## CaNi2Ga(PO4)3(121) surface (space group Imma), from the bulk band edges
ML-DFT-HSE06 results
ionization potential: 8.51 eV

## Sr2GeO3 (space group Pnma), at 300 K
ML-DFT-r2SCAN results
isotopically pure lattice thermal conductivity: 3.7 W/(m K)

## RaSiO3 (space group P21/c)
ML-DFT-r2SCAN results
electronic permittivity: 2.91

## film of P-4m2 AlGaAs2(100) [zincblende (110)] on Cmc21 Bi2GeO5(100)
ML-r2SCAN+rVV10 with HSE06 band edges results
valence offset (film less substrate): 2.51 eV

## HfPb2Se15 (space group Cmcm), interstitial Se (Se_i) diffusion, path: the easiest
ML-r2SCAN+rVV10 on a learned potential's paths results
migration barrier: 0.57 eV

## amorphous Sn40P37Y17W6 oxide
ML-DFT-r2SCAN results
remark: a learned potential made the glass
static dielectric constant: 10.3

## amorphous SiO2/HfO2 with an oxide layer of 50% Ca and 50% Ga
ML-DFT-r2SCAN results
remark: a learned potential made the glass; this method failed a lab check; the HfO2 is largely crystalline
threshold shift: -0.456 V

## Mg3HgTe4 (space group P-43m), Ni on Mg's site, in the growth that favours it most
ML-r2SCAN+rVV10 with HSE06 band edges results
remark: further charges may be stable
formation energy with Fermi level in mid gap: 0.90 eV

## SrSnxTi1−xO3 (x = 0.75)/KTaxNb1−xO3 (x = 0.5) on a (001) PrScO3 substrate
an ML model of a dielectric-dependent hybrid + SOC results
remark: this method failed a lab check
electron barrier from the first layer into the second: -1.50 eV

## Ca2N on H-terminated diamond(111)
ML-r2SCAN with HSE06 band edges results
remark: this method failed a lab check
electron barrier: 3.75 eV

## melt-quenched amorphous MoAsOH (atomic ratio Mo:As:O:H = 21:40:14:25, 2.484 g/cm3)
ML-r2SCAN+rVV10 results
remark: a learned potential made the glass
Young's modulus: 97 GPa

## LaRu3Si2(10-10) surface (space group P6/mmm)
ML-DFT-r2SCAN results
work function: 3.09 eV

## YV on amorphous Al2O3
ML-DFT-r2SCAN results
remark: a learned potential made the glass; this method failed a lab check
effective work function: 3.34 eV

## KRhIO6 (space group P312)
ML-DFT-r2SCAN results
mean lattice thermal conductivity with one isotope of each element at 300 K by the Boltzmann equation in r2SCAN: 4.7 W/(m K)

## Al8PAs7 (space group Cmmm), interstitial Al (Al_i) diffusion, ion charge: 3, path: the easiest
ML-r2SCAN on a learned potential's paths results
migration barrier: 1.04 eV

## melt-quenched amorphous GeSeS (atomic ratio Ge:Se:S = 30:59:11)
ML-DFT-HSE06 results
remark: a learned potential made the glass
predicted gap without tail states: 2.40 eV

## Be3Al2Ge3As8 (space group I-43m)
ML-DFT-HSE06 results
predicted band gap: 1.11 eV

## ZnO(10-10) contacted by Pt7Cu
ML-DFT-r2SCAN results
interface energy: 1.54 J/m²

## Hf3Zr3NiBi2 (space group P-62m)
ML-DFT-r2SCAN results
bulk modulus: 119 GPa

## Li4Pr2ZrMo3S10 (space group P-1), at 300 K
ML-DFT-r2SCAN results
isotopically pure lattice thermal conductivity: 2.24 W/(m K)

## hafnium lutetium scandium oxide glass (Lu/(Hf+Lu+Sc) = 0.15, Sc/(Hf+Lu+Sc) = 0.05)
ML-r2SCAN+rVV10 results
remark: a learned potential made the glass
density: 9.23 g/cm³

## CaSnO3/BaxSr1−xTiO3 (x = 0.5) on a (001) LaAl0.5Lu0.5O3 substrate
an ML model of a dielectric-dependent hybrid + SOC results
remark: this method failed a lab check
electron barrier from the first layer into the second: -0.52 eV

## Mg2Al2O5 (space group P-1)
ML-r2SCAN, quasi-harmonic to first order results
mean linear thermal expansion at 300 K by r2SCAN: 8.0 10⁻⁶/K

## melt-quenched amorphous GeSiSe (atomic ratio Ge:Si:Se = 46:24:30)
ML-DFT-r2SCAN results
remark: a learned potential made the glass
static dielectric constant: 16.2